Machine-learning estimates, not calculations

[ML-predicted r2SCAN+rVV10] Cmcm HfGe2(010) on Cmcm La3TaO7(001) (remark: this method failed a lab check: work of separation): W_sep = 2.06 J/m^2
[ML-predicted r2SCAN+rVV10] ZnSe₂(110)/cubic HfO₂(110): W_sep = 0.54 J/m^2
[ML-predicted r2SCAN+rVV10] Rb₂O(111)/BaSnO₃(100): W_sep = 1.24 J/m^2
[ML-predicted r2SCAN+rVV10] Ca₂GeO₄(100)/MgAl₂C₂(101̄1): W_sep = 1.53 J/m^2
[ML-predicted r2SCAN+rVV10] Si(111)/ZnGeAs₂(110): W_sep = 1.79 J/m^2
[ML-predicted r2SCAN+rVV10] P4/mbm YB4(100) on P63/mmc ScTe(10-10): W_sep = 1.12 J/m^2
[ML-predicted r2SCAN+rVV10] Ni₃N(101̄1)/Mo₃B₂(201): W_sep = 4.64 J/m^2
[ML-predicted r2SCAN+rVV10] Ge(100)/Ca₂SnO₄(010): W_sep = 1.34 J/m^2
[ML-predicted r2SCAN+rVV10] Ni₃S₂(101̄1)/hexagonal CdS(101̄0) (remark: this method failed a lab check: work of separation): W_sep = 0.86 J/m^2
[ML-predicted r2SCAN+rVV10] NbIr(101)/Rb₂P₃(001) (remark: this method failed a lab check: work of separation): W_sep = 0.52 J/m^2
[ML-predicted r2SCAN+rVV10] TiH₂(101)/Mo₂GaC(0001): W_sep = 4.33 J/m^2
[ML-predicted r2SCAN+rVV10] ScPt₃(111)/MgNb₂O₆(010) (remark: this method failed a lab check: work of separation): W_sep = 1.68 J/m^2
[ML-predicted r2SCAN+rVV10] CrSi₂(101̄0)/Te(101̄0): W_sep = 1.8 J/m^2
[ML-predicted r2SCAN+rVV10] I4/mmm Y2BiO2(103) on Fm-3m RbI(100) (remark: this method failed a lab check: work of separation): W_sep = 0.3 J/m^2
[ML-predicted r2SCAN+rVV10] CuAl(112̄)/MoSe₂(0001) (remark: this method failed a lab check: work of separation): W_sep = 0.7 J/m^2
[ML-predicted r2SCAN+rVV10] LaAsTe(001)/SrAs(101̄0): W_sep = 1.58 J/m^2
[ML-predicted r2SCAN+rVV10] Sr₃SiO(010)/Sr₄P₂O(001): W_sep = 1.13 J/m^2
[ML-predicted r2SCAN+rVV10] AuZn(100)/DyH₂(110): W_sep = 1.99 J/m^2
[ML-predicted r2SCAN+rVV10] Co₂Si(001)/t-HfO₂(001) (remark: this method failed a lab check: work of separation): W_sep = 1.33 J/m^2
[ML-predicted r2SCAN+rVV10] Ca₃SnO(110)/SrGa₄O₇(001): W_sep = 2.15 J/m^2
[ML-predicted r2SCAN+rVV10] BaS(100)/Cu₂HgSiTe₄(001): W_sep = 0.69 J/m^2
[ML-predicted r2SCAN+rVV10] TiTe₂(0001)/YSi(010): W_sep = 1.4 J/m^2
[ML-predicted r2SCAN+rVV10] Ca(001)/Ti-ended Ti₂SC(0001) (211 MAX type) (remark: this method has passed no lab check, and failed one on pairs that react): W_sep = 1.88 J/m^2
[ML-predicted r2SCAN+rVV10] F-43m AlAs(100) on P4/nmm PbClF(001): W_sep = 0.74 J/m^2